Compound & Space group & System & Functional & Remark & Result \\
\hline
Sb & R-3m & dilute Ti solute & ML-r2SCAN+rVV10 & - & heat of solution ΔH_sol from the pure element 0.70 eV \\
RbDyO2(10-14) (R-3m)/Ge2ON2(110) (Cmc2_1) heterojunction & - & - & ML-r2SCAN+rVV10 with HSE06 band edges & 4f levels left out & VBO (RbDyO2 − Ge2ON2) 0.40 eV \\
P4/mbm YB4(001) on I4/mmm CaO2(001) & - & - & ML-r2SCAN+rVV10 with HSE06 band edges & this method failed a lab check & Schottky barrier to the conduction band 2.75 eV \\
crystalline TaZrC2 on amorphous ZrO2 & - & - & ML-DFT-r2SCAN & a learned potential made the glass; this method failed a lab check & EWF 3.87 eV \\
La3NiGeS7 & P1 & - & ML-DFT-HSE06 & - & static ε_r 16.3 \\
B3GaN4 & #64 & point defect V_Ga & ML-DFT-HSE06 & further charges may be stable & (+/0) donor level above the valence band 0.94 eV \\
K2W2O7 & I4/m & Ir on K's site & ML-DFT-HSE06 & further charges may be stable & (+/0) donor level above the valence band 3.35 eV \\
Sr3Al2Sb4 & Pnma & - & ML-HSEsol & - & enthalpy of formation -0.87 eV per atom \\
GeCdO2Br & #99 & - & ML-r2SCAN+D4 & - & enthalpy of formation -1.28 eV per atom \\
Al(110) (Fm-3m)/K2PtCl4(111) (P4/mmm) & - & - & ML-r2SCAN+rVV10 with HSE06 band edges & this method failed a lab check & Schottky barrier to the conduction band 0.66 eV \\
K2SbS & #123 & - & ML-DFT-r2SCAN & - & estimated E_gap 0.00 eV \\
Mg2CoOs3As4 & #134 & neutral point defect V_Co, cobalt chemical potential at its upper limit & ML-DFT-r2SCAN & - & ΔE_f 0.28 eV \\
MgCa5S6 & #12 & 300 K & ML-DFT-r2SCAN & - & k_L (no isotope scattering) 8.0 W/(m·K) \\
Ba2Mg2InSn4 & #31 & - & ML-DFT-r2SCAN & - & elastic shear modulus 18.8 GPa \\
CuPd(110)/YAlO3(001) interface & - & - & ML-r2SCAN+rVV10 with HSE06 band edges & - & Schottky barrier to the conduction band 3.94 eV \\
PdCd on amorphous HfSiO4 & - & - & ML-DFT-r2SCAN & a learned potential made the glass & work of adhesion W_ad for rigid separation 0.52 J m⁻² \\
Ni8Ge2P & Immm & - & ML-DFT-r2SCAN & - & estimated E_gap 0.00 eV \\
CuAl3SnAs4Se & #1 & - & ML-DFT-HSE06 & - & estimated E_gap 1.41 eV \\
Mg6ZnCoS8 & P4/mmm & - & ML-r2SCAN+U & - & enthalpy of formation -1.42 eV per atom \\
Ba4Sr2RhPb2F23 & P1 & - & ML-r2SCANh & - & ε_inf 2.51 \\
Ca2V8RuPbO15 & #77 & - & ML-DFT-HSE06 & - & estimated E_gap 1.48 eV \\
P4/nmm Bi2OS2(001) on F-43m ScNiSb(110) & - & - & ML-r2SCAN+rVV10 & this method failed a lab check & work of separation W_sep 1.20 J m⁻² \\
AlSb3Se6 & #160 & (11-20) facet & an ML model of the study of adsorption in HSE06 (starting from r2SCAN+rVV10's structures) & - & HSE06 ΔE_ads(H) 0.40 eV \\
Na3Ag3Cr2F12 & #230 & 300 K & ML-r2SCAN+U & - & k_L (no isotope scattering) 0.79 W/(m·K) \\